{"compound": "Hg2V3C2", "space_group": "R-3m, No. 166", "system": "(0001) facet", "method": "ML-r2SCAN", "r2SCAN-calculated adsorption energy E_ads for OOH [eV]": 4.16}
{"compound": "Ca3AlSb3", "space_group": "Cmce", "system": "(001) surface", "method": "an ML model of the study of adsorption in HSE06 (starting from r²SCAN+rVV10's structures)", "energy of sulfur adsorption with the Heyd–Scuseria–Ernzerhof (HSE06) functional [eV]": -0.61}
{"compound": "Ti2InN", "space_group": "P63/mmc", "system": "(0001) surface", "method": "ML-r2SCAN", "r2SCAN-calculated adsorption energy E_ads for CH3 [eV]": -0.76}
{"compound": "CoPMoO6", "space_group": "Cm, No. 8", "system": "(021) facet", "method": "an ML model of the study of adsorption in HSE06 (starting from r²SCAN's structures)", "E_ads of OH (HSE06) [eV]": 0.30}
{"compound": "AlMg2Zr", "space_group": "I4/mmm, No. 139", "system": "(100) facet", "method": "ML-r2SCAN", "ΔE_H* (r2SCAN) [eV]": -0.85}
{"compound": "Al3Pt2Ba", "space_group": "Amm2, No. 38", "system": "(111) facet", "method": "ML-r2SCAN", "r2SCAN-calculated adsorption energy E_ads for NH3 [eV]": -1.02}
{"compound": "Pt3Al2F4", "space_group": "C2/m", "system": "(001) surface", "method": "ML-r2SCAN", "r2SCAN-calculated adsorption energy E_ads for OH [eV]": 0.42}
{"compound": "BiTlSi2O6", "space_group": "C2/c, No. 15", "system": "(010) facet", "method": "ML-RPBE", "E_ads of CH3 (RPBE) [eV]": 1.60}
{"compound": "Pd2AuAl", "space_group": "P4/nmm", "system": "(101) surface", "method": "ML-RPBE", "Ead of H using RPBE [eV]": -0.12}
{"compound": "AlRh2Ti", "space_group": "I-4m2, No. 119", "system": "(112) facet", "method": "ML-RPBE", "E_ads of OH (RPBE) [eV]": -0.95}
{"compound": "BiLaF6", "space_group": "R-3, No. 148", "system": "(01-12) facet", "method": "ML-RPBE", "Ead of H using RPBE [eV]": 1.22}
{"compound": "Hg2Sn2Br", "space_group": "P63/mmc, No. 194", "system": "(0001) facet", "method": "ML-RPBE", "Ead of H using RPBE [eV]": 0.43}
{"compound": "TiZrO4", "space_group": "I41/a, No. 88", "system": "(001) facet", "method": "an ML model of the study of adsorption in HSE06 (starting from r²SCAN's structures)", "energy of hydrogen adsorption with the Heyd–Scuseria–Ernzerhof (HSE06) functional [eV]": 0.51}
{"compound": "Mn6La3AcSrBa3O20", "space_group": "Imm2, No. 44", "system": "(332) facet", "method": "ML-r2SCAN", "r2SCAN-calculated adsorption energy E_ads for OH [eV]": -0.77}
{"compound": "CoTa2S6", "space_group": "P-3m1, No. 164", "system": "(11-21) facet", "method": "ML-RPBE", "Ead of H using RPBE [eV]": -0.25}
{"compound": "Pd3NiCu2", "space_group": "Immm, No. 71", "system": "(011) facet", "method": "ML-RPBE", "Ead of H using RPBE [eV]": -0.32}
{"compound": "IrRh5Se8", "space_group": "P2, No. 3", "system": "(100) facet", "method": "ML-RPBE", "Ead of S using RPBE [eV]": -0.23}
{"compound": "RhTa", "space_group": "Pmma, No. 51", "system": "(210) facet", "method": "ML-r2SCAN", "ΔE_O* (r2SCAN) [eV]": -2.40}
{"compound": "MnZrC", "space_group": "P-62m, No. 189", "system": "(10-11) facet", "method": "ML-RPBE", "Ead of O using RPBE [eV]": -2.39}
{"compound": "CaCrO3", "space_group": "Pnma", "system": "(010) surface", "method": "ML-RPBE", "Ead of H using RPBE [eV]": -0.97}
{"compound": "Sc5AlSb2", "space_group": "I4/mcm", "system": "(100) surface", "method": "an ML model of the study of adsorption in HSE06 (starting from r²SCAN's structures)", "energy of sulfur adsorption with the Heyd–Scuseria–Ernzerhof (HSE06) functional [eV]": -3.77}
{"compound": "CdMg3", "space_group": "I4/mmm, No. 139", "system": "(101) facet", "method": "an ML model of the study of adsorption in HSE06 (starting from r²SCAN's structures)", "energy of oxygen adsorption with the Heyd–Scuseria–Ernzerhof (HSE06) functional [eV]": -1.72}
{"compound": "Rh5WZr2B2", "space_group": "P4/mbm, No. 127", "system": "(100) facet", "method": "an ML model of the study of adsorption in HSE06+D4 (starting from r²SCAN's structures)", "E_ads of OH (HSE06+D4) [eV]": -2.05}
{"compound": "Cr4Si3", "space_group": "P2/m", "system": "(001) surface", "method": "ML-r2SCAN", "ΔE_H* (r2SCAN) [eV]": -0.51}